This document contains no calculations or measurements, only machine-learned estimates of what each named method would give. Some random noise has been added.

Note on the Sn(100)/W-ended WC(0001) (tungsten carbide structure) junction incorporating H at a dose of 3.4e14 cm^-2 (remark: not checked against measurements): relaxed separation work with ML-predicted r2SCAN is 2.37 J/m2.
Property: separation energy per unit area (after relaxation, impurity kept on the side that minimizes the energy); system: Au(111) in contact with Sc2O3(110) (bixbyite structure) across an interface containing O at an areal density of 8.8 nm^-2 (remark: not checked against measurements); ML-predicted r2SCAN value: 1.2 J/m².
The ML-predicted r2SCAN number for the segregation energy (minimum dopant energy over interface sites minus its energy within the semiconductor) of the Ag interstitial at an interface site in the amorphous Y0.8Ta0.2O1.7/SiGe3(001) stack (remark: an idealized interface; a learned potential made the glass) is -1.01 eV.
In the case of TaN-ended TaN(11-21) (ε-TaN structure) covered first with F at a coverage of 0.20 ML and then with Ni(111) (remark: this method has passed no lab check, and failed one on pairs that react), the relaxed adhesion energy (work per area to split the interface, minimized over which surface keeps the impurity) from ML-predicted r2SCAN+rVV10 is 1.56 J/m².
Our ML-predicted r2SCAN estimate of the segregation energy (best interface site versus semiconductor bulk, negative values favour pile-up) for an interstitial O atom at the plane of contact between Pd (fcc) and SiGe(110) (remark: an idealized interface) is about -0.5 eV.
ML-predicted HSE06 puts the neutral-pair binding energy (positive when the pair is more stable than its separate neutral parts) for the As_Zn substitutional defect in the first coordination shell of F at a site normally held by S in ZnS (F-43m) at 1.6 eV.
In this work, the defect-pair binding energy (all species neutral, positive for attraction) for the Fe_i defect in the first coordination shell of the Re-on-B substitution in zinc-blende BAs at the ML-predicted HSE06 level is 0.4 eV.
ML-predicted r2SCAN+rVV10 relaxed work of adhesion for the Pt(111)/IrO2(110) (rutile structure) boundary decorated with F at 3.8 atoms per nm² (remark: this method has passed no lab check, and failed one on pairs that react): 1.4 J/m².
In the case of an interstitial Nb atom located at the Ge(110)/ZrPt3 boundary (remark: an idealized interface), the interface segregation energy (referenced to the dopant inside the semiconductor, negative if the best interface site attracts it) from ML-predicted r2SCAN is about -3.1 eV.
The ML-predicted HSE06 value of the pair stabilization energy (energy saved by combining two neutral defects into a neutral complex) for a defect pair in monolayer MoSe2 with N at a site normally held by Se next to an adsorbed Mo atom is 1.5 eV.
Based on ML-predicted r2SCAN, the segregation energy (minimum dopant energy over interface sites minus its energy within the semiconductor) for the Li_i defect placed at the Cr3Ge-on-SiGe(001) interface (remark: an idealized interface) is estimated at about -0.6 eV.
